Machine-learning estimates, not calculations

At the ML-predicted r2SCAN+rVV10 level, the Pc Ag2ZnSiS4(010)/Cmce FeSi2(110) interface shows a work of separation of 1.33 J/m².
At the ML-predicted r2SCAN+rVV10 level, the P-3m1 Sb2Te(0001)/P-3m1 SrMg2N2(0001) interface (remark: this method failed a lab check: work of separation) shows a work of separation of 0.5 J/m².
At the ML-predicted r2SCAN+rVV10 level, the Pnma NiSi(011)/R-3m As(0001) interface shows a work of separation of 1.05 J/m².
According to ML-predicted r2SCAN+rVV10, the Fm-3m TiC(100)/C2/m Zn2V2O7(021) interface (remark: this method failed a lab check: work of separation) has a work of separation of 0.72 J/m².
According to ML-predicted r2SCAN+rVV10, C2/m Nb2Se(001) on Pnnm Ti2Se(100) has a work of separation of 2.15 J/m².
According to ML-predicted r2SCAN+rVV10, the Ccce AuSn4(110)/P6/mmm MgB2(10-11) interface has a work of separation of 1.46 J/m².
At the ML-predicted r2SCAN+rVV10 level, the P-3m1 Ti2O(01-11)/P21/c Sr2B2O5(001) interface (remark: this method failed a lab check: work of separation) shows a work of separation of 1.21 J/m².
According to ML-predicted r2SCAN+rVV10, the Pm-3m ScRh3(111)/R-3m MgB9N(0001) interface (remark: this method failed a lab check: work of separation) has a work of separation of 5.19 J/m².
According to ML-predicted r2SCAN+rVV10, an In(101) coating on PtSi(111) (remark: this method has passed no lab check, and failed one on pairs that react) has a work of separation of 1.74 J/m².
At the ML-predicted r2SCAN+rVV10 level, the Im-3m W(111)/P4/mmm CoPt(001) interface shows a work of separation of 5.18 J/m².
At the ML-predicted r2SCAN+rVV10 level, the P4/mbm Nb3B2(100)/I-42d AgGaS2(110) interface (remark: this method failed a lab check: work of separation) shows a work of separation of 2.6 J/m².
At the ML-predicted r2SCAN+rVV10 level, the Fm-3m HfN(100)/Cmc21 MoP2(010) interface shows a work of separation of 2.02 J/m².
At the ML-predicted r2SCAN+rVV10 level, I4/mmm K2MgH4(001) on Ibam SiS2(010) shows a work of separation of 0.18 J/m².
At the ML-predicted r2SCAN+rVV10 level, R3m NiS(11-20) on R-3m NaInSe2(10-14) (remark: this method failed a lab check: work of separation) shows a work of separation of 0.43 J/m².
At the ML-predicted r2SCAN+rVV10 level, the Fd-3m Ge(111)/Pnma SrZnO2(100) interface shows a work of separation of 1.04 J/m².
At the ML-predicted r2SCAN+rVV10 level, the Im-3m Cr(100)/Pm-3m YPd3(111) interface shows a work of separation of 2.68 J/m².